Within ML-r2SCAN with HSE06's shift, a-Al-Sc-O-N (cation ratio Al:Sc = 51:49, N/(N+O) = 0.73) (remark: a learned potential made the glass; this method failed a lab check) is found to have a n (λ = 633 nm) of 2.308.
a-Sn$_{0.5}$W$_{0.3}$Ge$_{0.2}$O$_{x}$ was studied in ML-r2SCAN with HSE06's shift (remark: a learned potential made the glass; this method failed a lab check), where its n (λ = 633 nm) equals 1.934.
Within ML-r2SCAN with HSE06's shift, amorphous zinc indium tin oxide (Zn$_{0.68}$In$_{0.22}$Sn$_{0.1}$O$_{1.21}$) (remark: a learned potential made the glass; this method failed a lab check) is found to have a n (λ = 633 nm) of 2.124.
Within ML-r2SCAN with HSE06's shift, amorphous La49Bi38Ti13 oxide (remark: a learned potential made the glass; this method failed a lab check) is found to have a n (λ = 633 nm) of 2.210.
amorphous aluminum scandium oxide (Sc/(Al+Sc) = 0.43) was studied in ML-r2SCAN with HSE06's shift (remark: a learned potential made the glass; this method failed a lab check), where its n (λ = 633 nm) equals 1.866.
amorphous gallium indium tin oxide (Ga$_{0.58}$In$_{0.33}$Sn$_{0.09}$O$_{1.545}$) was studied in ML-r2SCAN with HSE06's shift (remark: a learned potential made the glass; this method failed a lab check), where its n (λ = 633 nm) equals 1.994.
amorphous Ti41Zr34Ba25 oxide was studied in ML-r2SCAN with HSE06's shift (remark: a learned potential made the glass; this method failed a lab check), where its n (λ = 633 nm) equals 2.092.
Within ML-r2SCAN with HSE06's shift, a-Ga–Si–N–H (13 at.% Ga, 32 at.% Si, 41 at.% N and 14 at.% H, 2.798 g/cm3) (remark: a learned potential made the glass; this method failed a lab check) is found to have a n (λ = 633 nm) of 2.279.